Properties predicted by machine learning for known or invented materials (not first-principles results):

PdGaAs (No. 189) by ML-r²SCAN => vibrational free energy (50 K) 23.0 meV/atom
CrSb$_{2}$O$_{8}$ (No. 15) by ML-r²SCAN => vibrational free energy (50 K) 76.7 meV/atom
Zn$_{4}$MnS$_{5}$ (No. 156) by ML-r²SCAN => vibrational free energy (50 K) 38.6 meV/atom
SnZn$_{2}$SiP$_{4}$ (No. 82) by ML-r²SCAN => vibrational free energy (50 K) 46.5 meV/atom
Mg$_{5}$OS$_{4}$ (No. 119) by ML-r²SCAN => vibrational free energy (50 K) 49.4 meV/atom
LaH$_{2}$Br (No. 166) by ML-r²SCAN+rVV10 => vibrational free energy (50 K) 95.7 meV/atom
Cu$_{11}$InMn$_{2}$Te$_{12}$ (No. 107) by ML-r²SCAN+rVV10 => vibrational free energy (50 K) 20.5 meV/atom
Mg(OCN)Cl (Pnma) by ML-r²SCAN+rVV10 => vibrational free energy (50 K) 92.3 meV/atom
In$_{3}$Ca$_{3}$Ba$_{15}$Si$_{7}$ (No. 62) by ML-r²SCAN => vibrational free energy (50 K) 17.7 meV/atom
Pd$_{3}$Ba$_{2}$O$_{9}$ (No. 60) by ML-r²SCAN => vibrational free energy (50 K) 62.4 meV/atom
BiSiO$_{4}$ (No. 98) by ML-r²SCAN+U => vibrational free energy (50 K) 76.8 meV/atom
Ho$_{2}$Al$_{4}$Te$_{3}$W$_{2}$O$_{10}$ (No. 62) by ML-r²SCAN => vibrational free energy (50 K) 66.3 meV/atom